Crystal, Space group, Functional, Vacuum work function [eV]
Y6Zn26Ni9Sb6(211) surface, #87, ML-r2SCAN, 4.02